# Properties predicted by machine learning for known or invented materials (not calculations)

| crystal | space group | case | method | result |
|---|---|---|---|---|
| Sr₂ZnAgAuO₅ | C2/c | - | ML-r2SCAN, without spin-orbit coupling, over all directions | average electron effective mass 1.34 m_e |
| CsBiSnS4 | P21/c | (010) surface, from the bulk band edges | ML-DFT-HSE06 | E_vac − E_VBM 6.13 eV |